According to ML-r2SCAN+rVV10, Ga2La4O(1 0 1) surface (space group No. 139) has a specific surface energy of 0.97 J/m2.
At the ML-r2SCAN+rVV10 level, C4H6EuN3O7(10-10) surface (space group No. 154) shows a specific surface energy of 0.38 J/m2.